| Crystal | Space group | Theory | Plasma frequency [eV] |
|---|---|---|---|
| Sc3IrCu3Ge2 | P-62m | ML-r2SCAN | 3.39 |
| Ti2Mo2N3 | I4/mmm | ML-r2SCAN | 5.41 |
| La3Pt4 | Immm | ML-r2SCAN | 3.54 |
| FeIr2 | R3m | ML-r2SCAN | 5.63 |
| HfCo4Os | F-43m | ML-r2SCAN | 3.13 |
| CuIrAlTe | R-3m | ML-r2SCAN | 4.08 |
| Ti4Ru3Pd | Pmmm | ML-r2SCAN | 4.06 |
| PYS | P4/nmm | ML-r2SCAN+rVV10 | 4.94 |